Approximate values from a learned model (not simulated directly):

When AgHgF5 (P-1, No. 2) is calculated with ML-r²SCAN shifted to the HSE06 gap, the direct absorption onset at α = 10 μm⁻¹ is 2.4 eV.
We ran ML-r²SCAN shifted to the HSE06 gap on Sr5Ta2O9Cl2 (P6_3/mmc, No. 194) and found that its direct absorption onset at α = 10 μm⁻¹ is 6.5 eV.